Estimates for ideal, clean interfaces

P4/mmm CoPt(100) on P-3m1 PtSe2(0001) by surrogate r2SCAN+rVV10 => work of separation 1.8 J/m²
tetragonal In(110) on hexagonal Zr₃Al₃C₅(0001) by surrogate r2SCAN+rVV10 => work of separation 1.7 J/m²